Rough figures, taken from calculations and perturbed at random

According to approximate HSE, As on N's site next to interstitial H in wurtzite GaN (space group P63mc) has a binding energy of the complex for As_N (q = 0) + Hᵢ (q = -1) -> (As_N–Hᵢ) (q = -1) (energy cost of separating the pair) of 0.35 eV.

At the approximate HSE level, a lanthanum dopant on a hafnium site neighboring an yttrium dopant on a hafnium site in ferroelectric orthorhombic HfO₂ (remark: the host may rearrange around La_Hf–Y_Hf(+1)) shows an E(1+/0) - E_VBM of 0.69 eV.

According to approximate r²SCAN, In migration by the interstitial mechanism in Ga2O3 (space group C2/m) (β-phase, charge +3) (remark: In r2SCAN a form with the displaced host atom further from the guest, or the host further rearranged, lies up to 0.2 eV below the lowest compact form) has a [0 1 0] migration barrier of 0.86 eV.

According to approximate HSE, an aluminum dopant on a zirconium site neighboring a gallium dopant on a zirconium site in baddeleyite (ZrO₂) has a binding energy of the complex for E_F at the CBM (energy cost of separating the pair) of 0.26 eV.

According to approximate HSE, Si on Al's site next to interstitial H in theta-Al2O3 (space group C2/m) has a binding energy of the complex for Si_Al (q = +1) + Hᵢ (q = -1) -> (Si_Al–Hᵢ) (q = 0) (energy cost of separating the pair) of 1.41 eV.

According to approximate HSE, an aluminum dopant on a silicon site neighboring an oxygen interstitial defect in β-Si₃N₄ has an E(0/1-) - E_VBM of 0.63 eV.

According to approximate HSE, a niobium dopant on a molybdenum site neighboring a hydrogen interstitial defect in 2H-MoS₂ (remark: at or just beyond a band edge in HSE06) has an E(0/1-) - E_VBM of 1.41 eV.

According to approximate HSE, a germanium dopant on a silicon site neighboring a silicon-site vacancy in 4H-SiC (space group No. 186) (remark: Ge_Si–v_Si can rearrange into a lower defect) has an E(1-/2-) - E_VBM of 2.34 eV.

According to approximate HSE, N on C's site next to interstitial C in C (space group Fd-3m) has an E(0/1-) - E_VBM of 3.78 eV.

According to approximate HSE, a carbon dopant on an oxygen site neighboring an oxygen-site vacancy in bixbyite In₂O₃ (space group No. 206) (remark: C_O–v_O(+8) may not be converged; C_O–v_O(+6) may not be converged; the host may rearrange around C_O–v_O(+8)) has an E(8+/6+) - E_VBM of 0.42 eV.

According to approximate HSE, a copper dopant on a gallium site neighboring a gallium-on-arsenic antisite defect in zinc blende GaAs (remark: Cu_Ga–Ga_As can rearrange into a lower defect) has an E(0/1-) - E_VBM of 0.61 eV.

At the approximate HSE level, a hafnium dopant on an aluminum site neighboring a lithium dopant on an aluminum site in wurtzite AlN (space group No. 186) shows an E(1+/0) - E_VBM of 0.69 eV.

At the approximate HSE level, a nitrogen dopant on an oxygen site neighboring a nitrogen dopant on an oxygen site in rhombohedral AlLaO₃ shows an E(0/2-) - E_VBM of 2.32 eV.

At the approximate HSE level, a strontium dopant on a lanthanum site neighboring a lanthanum-site vacancy in hexagonal La₂O₃ (remark: the host may rearrange around Sr_La–v_La(0); the host may rearrange around v_La(0)) shows a binding energy of the complex for neutral defects (energy cost of separating the pair) of 0.77 eV.

At the approximate HSE level, zinc at a substitutional site neighboring a fluorine interstitial defect in Si-I shows a binding energy of the complex for neutral defects (energy cost of separating the pair) of 2.06 eV.

At the approximate HSE level, a boron dopant on a silicon site neighboring an oxygen-on-nitrogen antisite defect in Si₂N₂O (space group No. 36) shows a binding energy of the complex for B_Si (q = 0) + O_N (q = +1) -> (B_Si–O_N) (q = +1) (energy cost of separating the pair) of 0.7 eV.

According to approximate HSE, a nitrogen-on-boron antisite defect neighboring a silicon dopant on a boron site in h-BN (space group No. 194) (remark: the host may rearrange around N_B–Si_B(0)) has an E(1+/0) - E_VBM of 2.37 eV.

At the approximate HSE level, an arsenic dopant on a tellurium site neighboring an arsenic dopant on a tellurium site in zinc blende CdTe (remark: a lower state of As_Te–As_Te(-1) may be missing) shows an E(1-/2-) - E_VBM of 0.69 eV.

At the approximate HSE level, a carbon dopant on a silicon site neighboring a carbon dopant on a silicon site in alpha-quartz SiO₂ shows a binding energy of the complex for C_Si (q = 0) + C_Si (q = +1) -> (C_Si–C_Si) (q = +1) (energy cost of separating the pair) of 0.87 eV.

At the approximate HSE level, a nitrogen dopant on an oxygen site neighboring a titanium dopant on a hafnium site in hafnon (HfSiO₄) (remark: N_O–Ti_Hf(+5) may not be converged; the host may rearrange around N_O–Ti_Hf(+5); N_O(+5) may not be converged; the host may rearrange around N_O(+5)) shows a binding energy of the complex for N_O (q = +5) + Ti_Hf (q = 0) -> (N_O–Ti_Hf) (q = +5) (energy cost of separating the pair) of 0.48 eV.

According to approximate r²SCAN, Ptᵢ migration in wurtzite BeO (charge state +2) has a three-dimensional migration energy of 1.21 eV.

According to approximate r²SCAN, Mnᵢ migration in rhombohedral YOF (charge state +2, unpaired electrons: 5) (remark: In r2SCAN the search met a form with two or more host atoms on other elements' sites, 2.6 eV under the path's top) has a 2D migration barrier in the (0 0 1) plane of 2.88 eV.

At the approximate HSE level, a carbon dopant on an oxygen site in ordered Hf₀.₅Zr₀.₅O₂ (space group No. 7) (ordered alloy) shows an E(3+/2+) - E_VBM of 3.07 eV.

According to approximate r²SCAN, Hfᵢ migration in zircon-type ZrSiO₄ (charge state +4) has a [0 0 1] migration barrier of 0.84 eV.

According to approximate HSE, an aluminum dopant on a gallium site neighboring an indium-site vacancy in ZnGaInO₄ (space group No. 10) (ordered alloy) (remark: Al_Ga–v_In can rearrange into a lower defect) has a binding energy of the complex for E_F at midgap (energy cost of separating the pair) of 0.24 eV.

At the approximate HSE level, a magnesium dopant on a copper site neighboring an oxygen-site vacancy in Cu₂O (space group No. 224) (remark: Mg_Cu–v_O(0) has rearranged away from the named sites) shows an E(0/1-) - E_VBM of 1.51 eV.

At the approximate HSE level, a phosphorus dopant on a germanium site in quartz-type GeO₂ (remark: the host may rearrange around P_Ge(-1)) shows an E(1+/1-) - E_VBM of 5.1 eV.

According to approximate r²SCAN, diffusion of titanium-site germanium via titanium vacancies in C54 TiSi₂ has a [1 0 1̄] migration barrier of 3.34 eV.